ML estimates for possibly hypothetical materials (not simulated directly)

| Compound | Space group | Method | Total integrated IR intensity [km/mol] |
|---|---|---|---|
| FrLi2Bi | #59 | ML-r2SCAN+rVV10 and r2SCAN | 858 |
| MoN2F4 | #2 | ML-r2SCAN+U+rVV10 and HSE06 | 1360 |
| BaCa2O3 | #71 | ML-DFT (r2SCAN) | 4108 |
| YBKSe3 | #63 | ML-r2SCAN+rVV10 and r2SCAN | 1701 |
| BaAl2Sb2O7 | #155 | ML-DFT (r2SCAN) | 7259 |
| SrBi2O4 | #5 | ML-DFT (r2SCAN) | 5040 |
| Cu6TaVTe8 | #115 | ML-r2SCAN+rVV10 and r2SCAN | 243 |
| trirutile cobalt antimonate | - | ML-r2SCAN+U and HSE06 | 6296 |
| CaSb2O4 | #59 | ML-r2SCAN+U and HSE06 | 5093 |
| magnesium scandium sulfide | #12 | ML-r2SCAN+rVV10 and r2SCAN | 5045 |
| Sr2NiO2(CO3) | #87 | ML-r2SCAN and HSE06 | 6256 |
| LaBi3TeO8 | #8 | ML-DFT (r2SCAN) | 12355 |
| Pt3P2S8 | P-3m1 | ML-r2SCAN+rVV10 and r2SCAN | 2512 |
| Zn3Te2S | #9 | ML-DFT (r2SCAN) | 1242 |
| ScGa3O6 | R-3m | ML-PBEsol+U | 7754 |
| LiSr3TaO6 | #167 | ML-DFT (r2SCAN) | 9071 |